Compound, Space group, System, Theory, Remark, Formation energy at the VBM for charge state 0 [eV]
Al₃CuP₂Se₂, "P4̄m2, no. 115", "Mg_Cu center, at the defect's most favorable μ limit", ML-r²SCAN with HSE06 band edges, further charges may be stable, 1.50